These calculated values have been blurred a little, so none is exact.

Here the binding energy (positive if they attract) (between neutral defects) for the Be–P complex (Be$_{i}$–P$_{N}$) in wurtzite GaN (remark: the host may rearrange around P_N–Be_i(0)) is given by approximate HSE06 hybrid DFT as about 0.44 eV.
Within the approximate HSE06 hybrid DFT approximation, the binding energy (positive if they attract) (between neutral defects) for Cd on Ga's site next to a vacancy of P in zinc-blende GaP (F-43m) (remark: v_P can rearrange into a lower defect) takes the value 2.85 eV.
The predicted binding energy (positive if they attract) (between neutral defects) for the Ge–Ge complex (GeGa–GeGa) in wurtzite GaN (P6$_{3}$mc), using approximate HSE06 hybrid DFT, is about -0.2 eV.
The entry for the F–Al complex (F$_{i}$–Al$_{Si}$) in Si-I records the approximate HSE06 hybrid DFT binding energy (positive if they attract) (between neutral defects) as 2.63 eV.
Going by approximate HSE06 hybrid DFT, the binding energy (positive if they attract) (between neutral defects) for B on Ga's site next to S on As's site in zinc-blende GaAs (F-43m) should be about -0.26 eV.
Approximate HSE06 hybrid DFT | the vacancy–W complex (VZn–WIn) in indium gallium zinc oxide (InGaZnO$_{4}$) (P2/m, an ordered alloy) (remark: the host may rearrange around v_Zn(0)) | binding energy (positive if they attract) (between neutral defects) | about 5.39 eV
For the binding energy (positive if they attract) (between neutral defects) of the Mg–Mg complex (MgAl–MgAl) in theta-Al$_{2}$O$_{3}$, approximate HSE06 hybrid DFT yields about -0.17 eV.
Q: What is the approximate HSE06 hybrid DFT binding energy (positive if they attract) (between neutral defects) for the Cu–C complex (CuGa–CAs) in zinc-blende GaAs (F-43m) (remark: C_As–Cu_Ga(0) may not be converged)? A: about -0.47 eV.
The table lists the approximate HSE06 hybrid DFT binding energy (positive if they attract) (between neutral defects) for the F–Te complex (F$_{i}$–Te$_{Si}$) in diamond cubic Si (Fd-3m) as about 1.9 eV.
The predicted binding energy (positive if they attract) (between neutral defects) for the Se–P complex (SeS–PS) in 2H-MoS$_{2}$ (remark: P_S–Se_S(-1) has its parts in two layers), using approximate HSE06 hybrid DFT, is -0.55 eV.
This section concerns Ge on Si's site next to interstitial C in diamond cubic Si (Fd-3m), whose binding energy (positive if they attract) (between neutral defects) in approximate HSE06 hybrid DFT is -0.3 eV.
Applied to the H–Al complex (H$_{i}$–Al$_{Sc}$) in cubic Sc$_{2}$O$_{3}$, approximate HSE06 hybrid DFT gives the binding energy (positive if they attract) (between neutral defects) as about -0.16 eV.
In this work, the binding energy (positive if they attract) (between neutral defects) for the Zn–Zn complex (ZnGa–ZnGa) in zinc-blende GaAs (F-43m) at the approximate HSE06 hybrid DFT level is 0.3 eV.
